Please note that all values here are machine-learned estimates of the indicated method's results, not actual calculations or measurements. Some random noise has been added.

With exchange and correlation described by estimated r2SCAN, the interfacial work of separation (both surfaces relaxed, impurity retained by the one that binds it more strongly) for a film of Fe(110) on rock salt-type TiN(001) with Si impurities at 5.6e14 cm⁻² at the interface (remark: not checked against measurements) is 2.1 J/m2.
In the estimated r2SCAN description of the Os(0001)/MnP-type NiGe(111) boundary decorated with 2.5 O atoms per square nanometre (remark: not checked against measurements), the impurity-modified work of separation is about 2.2 J/m2.
Applied to Ti(0001) bonded to Sr-ended SrHfO3(010) (orthorhombic perovskite structure) with 12.0 B atoms per square nanometre in between (remark: not checked against measurements), estimated r2SCAN gives the work of adhesion (energy per area to part the interface into relaxed surfaces, leaving the impurity where the energy is lower) as about 1.18 J/m².
Q: What is the estimated r2SCAN+rVV10 work of separation for the In(101)/tetragonal zirconia-type HfO2(101) interface after the addition of 3.6e14 O atoms per square centimetre (remark: this method failed a lab check: a work of adhesion's change between two substrates)? A: 1.4 J/m2.
Within estimated r2SCAN, the work of separation after relaxation for Sn(100) on Ni2Si(210) (Co2Si structure) with Cl impurities at 1.1e15 cm⁻² trapped beneath the film (remark: not checked against measurements) comes to 0.3 J/m2.
Property: relaxed work of separation (cost per unit area of detaching the film, with the impurity on the more favourable face); system: a layer of W(110) on a substrate of ScB2(10-11) (aluminium diboride structure) with O at 11.9 atoms per nm² sandwiched between them (remark: not checked against measurements); estimated r2SCAN value: about 1.0 J/m2.
